compound	functional	remark	p-type Schottky barrier height [eV]
Fd$\bar{3}$m HfW$_2$(110) on F$\bar{4}$3m GaP(100), lattice match 2	ML-r2SCAN+rVV10 with HSE06 band edges	this method failed a lab check	0.86
P2$_1$/c MoO$_2$(10$\bar{1}$) on R$\bar{3}$c TeO$_3$(0001)	ML-r2SCAN+rVV10 with HSE06 band edges	this method failed a lab check	3.32
P$\bar{6}$m2 NbN(10$\bar{1}$0) on R$\bar{3}$m RbTbSe$_2$(10$\bar{1}$4)	ML-r2SCAN+rVV10 with HSE06 band edges	this method failed a lab check; 4f levels left out	0.59
Fm$\bar{3}$m CoSi$_2$(110) on Pbam Ca$_2$SnO$_4$(101)	ML-r2SCAN+rVV10 with HSE06 band edges	this method failed a lab check	3.42
P6$_3$/mmc Mo$_2$GaC(0001) on I4/mmm SrO$_2$(001)	ML-r2SCAN+rVV10 with HSE06 band edges	this method failed a lab check	1.52
Im-3m Na(100) on F-43m InP(111)A, fit 2	ML-r2SCAN+rVV10 with HSE06 band edges	this method failed a lab check	1.16
Fm$\bar{3}$m TiN(100) on Pnma PbBr$_2$(101)	ML-r2SCAN+rVV10 with HSE06 band edges	this method failed a lab check	3.32
P2$_1$2$_1$2 Pd$_7$Se$_4$(100) on P$\bar{4}$m2 AlGaAs$_2$(112) [zincblende (110)]	ML-r2SCAN+rVV10 with HSE06 band edges	this method failed a lab check	0.69
P21/m MoTe2(001) on P-31m Li2ZrF6(10-11)	ML-r2SCAN+rVV10 with HSE06 band edges	this method failed a lab check	6.85
Fm$\bar{3}$m Al(110) on R$\bar{3}$c IrF$_3$(01$\bar{1}$2)	ML-r2SCAN+rVV10 with HSE06 band edges	this method failed a lab check	1.23
Fm$\bar{3}$m LuS(100) on Pnnm FeSe$_2$(010)	ML-r2SCAN+rVV10 with HSE06 band edges	this method failed a lab check	0.60
P6/mmm YGa$_2$(10$\bar{1}$1) on Cmc2$_1$ Sr$_2$Nb$_2$O$_7$(010)	ML-r2SCAN+rVV10 with HSE06 band edges	this method failed a lab check	4.10
Fm$\bar{3}$m Au(111) on P2$_1$3 FeSi(110)	ML-r2SCAN+rVV10 with HSE06 band edges	this method failed a lab check	0.56
Pm-3m Ti3InN(100) on C2/c ZnSiO3(110), fit 2	ML-r2SCAN+rVV10 with HSE06 band edges	this method failed a lab check	4.29
P6$_3$/mmc Nb$_2$AlC(10$\bar{1}$0) on Cm AlGa$_3$N$_4$(010) [wurtzite (11-20)]	ML-r2SCAN+rVV10 with HSE06 band edges	this method failed a lab check	2.51
Fd-3m Bi2Ir2O7(100) on F-43m ZrCoBi(110)	ML-r2SCAN+rVV10 with HSE06 band edges	this method failed a lab check	0.55